formula, symmetry, functional, reflectance at 650 nm [%]
hexagonal barium niobium sulfide BaNbS3, P6_3/mmc, ML-r2SCAN, 26.7